Estimates, from a fitted model

Columns: ML-estimated lattice contribution to the thermal conductivity [W/(m K)]; ML-estimated compression modulus [GPa]; ML-estimated linear thermal expansion coefficient [10⁻⁶/K]; ML-estimated thermal conductivity [W/(cm K)]; ML-estimated average atomic volume [Å³]
Bi$_{2}$YbLi$_{3}$: 2.1 37.3 21.2 0.0211 23.1
CrPOs: 12 227 7.6 0.106 12.99
MgCu2SnTe4: 2.8 45.1 8.4 0.0244 29.2
Ba$_{3}$Ge$_{4}$As$_{6}$: 2.2 47.4 11.7 0.0220 27.3
SSe5: 1.6 14.0 30.6 0.0120 27.0
ZrSiO0.06S0.94: 12 143 9.6 0.250 16.81
Al$_{4}$Ba$_{5}$Sb$_{6}$: 1.3 34.2 14.4 0.0125 34.3
SnMnTa: 4.9 129 10.3 0.071 17.82
Pt0.99Rh0.01Sb2: 6.7 152 9.2 0.069 22.3
BeMn$_{2}$: 23 153 15.2 0.148 10.47
Ni$_{12}$Nd$_{2}$As$_{7}$: 2.8 148 13.2 0.0493 14.04
Pd$_{3}$Al$_{2}$S$_{2}$: 2.0 104 13.5 0.114 16.34
CaIn$_{3.92}$Co$_{0.08}$O$_{7}$: 4.8 164 10.1 0.0475 13.01
Zr$_{3}$Gd$_{3}$SrSb$_{5}$Si$_{2}$: 3.3 78 11.5 0.0431 24.6
BiCdNaS$_{3}$: 0.9 37.9 16.8 0.0072 23.7
AlV10NiGe6B3: 10 185 9.8 0.0439 12.80
GdAs12Rh4: 4.7 128 9.1 0.0379 18.38
Nd0.85Fe4Sb10.8Bi1.2: 1.1 88 13.5 0.0131 22.6
Nd$_{0.98}$La$_{0.02}$Se: 11 76 13.2 0.214 25.6
SrSe$_{0.8}$S$_{0.2}$: 7.5 48.4 14.7 0.051 29.6
MgEu$_{2}$Sb$_{2}$: 0.9 40.4 14.8 0.0123 31.2
MnTiNi2Bi2: 2.8 87 12.8 0.0445 18.65
Nb$_{0.8}$Co$_{0.5}$Ni$_{0.5}$Sb: 3.3 136 10.1 0.0415 17.66
Al$_{2}$K$_{2}$As$_{3}$: 2.2 31.6 20.7 0.0240 26.5
Sn0.87SbPd0.1Rh0.9: 2.9 120 11.1 0.051 20.9
TlIn$_{0.3}$Al$_{0.7}$Te$_{2}$: 0.38 22.0 14.1 0.00409 31.4
La$_{0.25}$Y$_{0.75}$InAu: 2.8 89 14.2 0.136 22.8
AgIn0.41Al0.59Se2: 0.49 51 5.7 0.0054 25.3
NaGa$_{0.7}$Al$_{0.3}$Te$_{2}$: 0.67 23.6 25.0 0.0078 29.1
SmPt0.078Ni0.702Bi2.08: 1.3 78 14.4 0.097 25.1
FeY$_{6}$O$_{2}$: 4.3 79 11.4 0.0179 21.4
PtGe$_{2}$As: 4.6 128 10.5 0.062 18.56